Estimated by a model fitted to DFT

Formula; Theory; Remark; Interfacial work of separation [J m-2]
TiSi2(111) [Fddd] on orthorhombic Sn2S3(001); ML-estimated r²SCAN+rVV10; this method failed a lab check: work of separation; 0.6
cubic Cu15Si4(110) on rhombohedral NaTlO2(10-14); ML-estimated r²SCAN+rVV10; this method failed a lab check: work of separation; 1.4
tetragonal SrWO4(101) on trigonal La2O3(0001); ML-estimated r²SCAN+rVV10; -; 0.76
P21/m Ir4Si5(100) on Fm-3m Pt(111); ML-estimated r²SCAN+rVV10; -; 3.65
hexagonal NiAs(10-10) on orthorhombic K2PtS2(011); ML-estimated r²SCAN+rVV10; this method failed a lab check: work of separation; 0.44
tetragonal La2BiO2(103) on cubic Fe(110); ML-estimated r²SCAN+rVV10; -; 1.81
cubic NbRuSb(110) on hexagonal MoTe2(0001); ML-estimated r²SCAN+rVV10; -; 0.92
I4/mmm TiAl3(112) on Immm RbO(011); ML-estimated r²SCAN+rVV10; this method failed a lab check: work of separation; 0.38
hexagonal ScB2(11-20) on tetragonal LiOH(001); ML-estimated r²SCAN+rVV10; this method failed a lab check: work of separation; 1.03
tetragonal TeO2(110) on rhombohedral SmSI(0001); ML-estimated r²SCAN+rVV10; -; 0.2
tetragonal W2B(001) on tetragonal Pt2Si(112); ML-estimated r²SCAN+rVV10; -; 4.57
TiAl(101) on TaN-ended Ta2N(10−11) (ε-Fe2N structure); ML-estimated r²SCAN+rVV10; this method has passed no lab check, and failed one on pairs that react; 3.1
cubic TmIn3(100) on tetragonal Nb5Se4(100); ML-estimated r²SCAN+rVV10; -; 0.93
TiAl(101) on a ZnGa2O4(001) substrate; ML-estimated r²SCAN+rVV10; this method failed a lab check: a work of adhesion's change between two substrates; 1.72
hexagonal YbSi2(10-11) on rhombohedral RbDyO2(10-11); ML-estimated r²SCAN+rVV10; this method failed a lab check: work of separation; 0.79
Zn(0001) on a MoB(112) substrate; ML-estimated r²SCAN+rVV10; this method has passed no lab check, and failed one on pairs that react; 2.42
hexagonal Ti5Si3(10-11) on orthorhombic Pt2Ge3(100); ML-estimated r²SCAN+rVV10; -; 3.85
I4/mmm TiGa3(112) on Cmcm HfGe2(010); ML-estimated r²SCAN+rVV10; -; 2.8
R-3m Sb2Te2Se(0001) on R-3 ScCl3(0001); ML-estimated r²SCAN+rVV10; -; 0.19
P-3m1 La2O2S(01-11) on Fd-3m Si(110); ML-estimated r²SCAN+rVV10; -; 1.51
hexagonal GaN(11-20) on orthorhombic BaAu2P4(001); ML-estimated r²SCAN+rVV10; -; 1.4
Pnma LaCrO3(110) on C2/c Ta2O5(100); ML-estimated r²SCAN+rVV10; -; 1.9
P63/mmc Tb(0001) on R-3m La2GeI2(0001); ML-estimated r²SCAN+rVV10; this method failed a lab check: work of separation; 0.69
Cu(111) on Li2O(111) (antifluorite structure); ML-estimated r²SCAN+rVV10; this method failed a lab check: a work of adhesion's change between two substrates; 0.63